All results below come from a machine-learned surrogate that estimates what the named method would give; none is a calculation or measurement. Some random noise has been added.

The surrogate HSE06 functional places the neutral-interstitial binding energy for a single C interstitial held at a vacancy decorated with four Sb on adjacent substitutional sites in Si at 0.82 eV.
The surrogate r2SCAN value of the segregation energy (minimum dopant energy over interface sites minus its energy within the semiconductor) for Ga at a site normally held by Ge at the plane of contact between V3Pd (relaxed from COD 1523039) and Ge(110) (remark: an idealized interface) is -0.7 eV.
We consider a complex of In at a site normally held by Ge and the Ni interstitial at nearest-neighbour separation in SiGe, ordered as zinc blende (the real alloy is random), for which the surrogate HSE06 pairing energy (isolated neutral defects minus neutral pair, positive if bound) is 0.93 eV.
With exchange and correlation described by surrogate HSE06, the pair binding energy for a defect pair in ZnS (F-43m) with substitutional Al on the Zn site next to the Li_i defect (remark: all defects neutral) is 0.7 eV.
If surrogate HSE06 is used for a single Ba atom replacing Si and the B interstitial on neighbouring sites in silicon, the resulting neutral binding energy (referenced to the two isolated neutral defects, positive if pairing is favoured) is 3.0 eV.
Note on one In atom in place of a host Ge atom at the La2Ni3/Ge(110) interface (remark: an idealized interface): bulk-to-interface segregation energy with surrogate r2SCAN is -0.6 eV.
For reference, the surrogate r2SCAN segregation energy (minimum dopant energy over interface sites minus its energy within the semiconductor) for the O interstitial placed at the CoSi (FeSi type)-on-Ge(001) interface (remark: an idealized interface) is -1.5 eV.
For the Pt(001)/O-ended PdCoO2(0001) (delafossite structure) interface after the addition of O at 6.1 atoms per nm² (remark: this method has passed no lab check, and failed one on pairs that react), the relaxed adhesion energy (work per area to split the interface, minimized over which surface keeps the impurity) expected from surrogate r2SCAN+rVV10 is 0.93 J/m².
System: a film of Pb(001) on TaN(110) (rock salt structure) with 12.9 atoms of Cr per square nanometre at the interface (remark: this method has passed no lab check, and failed one on pairs that react); functional: surrogate r2SCAN+rVV10; relaxed film-substrate work of separation: about 2.1 J/m2.
We consider the Pd(111)/MoO2(100) (tugarinovite structure) interface after the addition of F at an areal density of 12.2 nm^-2 (remark: not checked against measurements), for which the surrogate r2SCAN relaxed work of separation is about 0.1 J/m².
Surrogate HSE06 binding energy (energy released when two neutral defects form a neutral pair) for a complex of Sb substituting for N and substitutional Bi on the N site at nearest-neighbour separation in wurtzite AlN: 1.62 eV.
The value we adopt for the surrogate HSE06 defect-defect binding energy of one Au atom in an interstitial position next to the As-on-O substitution in TiO2 (I41/amd) (remark: all defects neutral) is 0.93 eV.
At the surrogate r2SCAN+rVV10 level, the relaxed separation work for Sn(100) on Ga-ended Ti2GaC(0001) (211 MAX structure) with O at an areal density of 8.2 nm^-2 where the two meet (remark: this method has passed no lab check, and failed one on pairs that react) is about 0.38 J/m².
In surrogate r2SCAN, the interfacial dopant segregation energy associated with Se substituting for Si sitting between the CoSi2 film and the SiGe(001) surface (remark: an idealized interface) is -1.7 eV.
The surrogate HSE06 value of the attachment energy (one extra neutral interstitial joining a neutral cluster, positive if bound) for a cluster of one C substituted next to a vacancy in germanium after capturing an interstitial Cl atom is 3.0 eV.
